Machine-learning estimates, not calculations

| Crystal | Theory | Remark | Work of separation [J/m²] |
|---|---|---|---|
| W(111) (Im-3m) with a cubic TiRu(110) overlayer | estimated r²SCAN+rVV10 | - | 4.49 |
| orthorhombic Zn2PN3(100) with a monoclinic NbSb2(001) overlayer | estimated r²SCAN+rVV10 | this method failed a lab check: work of separation | 1.76 |
| orthorhombic K2PtS2(011) with an orthorhombic PdGe(101) overlayer | estimated r²SCAN+rVV10 | this method failed a lab check: work of separation | 0.69 |
| Pm-3m MgPd(111) on Pm-3m TmTl(111) | estimated r²SCAN+rVV10 | - | 2.6 |
| hexagonal YCuO2(11-22) with a cubic LaMg(100) overlayer | estimated r²SCAN+rVV10 | this method failed a lab check: work of separation | 1.9 |
| P4mm BaTiO3(100) on R-3m RbHoS2(0001) | estimated r²SCAN+rVV10 | - | 0.44 |
| matlockite-type BiOCl(001)/Na(110) interface | estimated r²SCAN+rVV10 | this method failed a lab check: a work of adhesion's change between two substrates | 0.64 |
| Pm-3m ScPt(111) on R-3 CaMgC2O6(10-14) | estimated r²SCAN+rVV10 | this method failed a lab check: work of separation | 1.28 |
| Fm-3m CsF(100) on Fm-3m K2Te(111) | estimated r²SCAN+rVV10 | - | 0.21 |
| orthorhombic FeAl6(100) with a tetragonal Sn(101) overlayer | estimated r²SCAN+rVV10 | - | 1.39 |
| P63/mmc Ti2InN(0001) on P63/mmc Pt2B(0001) | estimated r²SCAN+rVV10 | - | 6.31 |
| orthorhombic RuB2(001) with a cubic Cu(100) overlayer | estimated r²SCAN+rVV10 | - | 3.24 |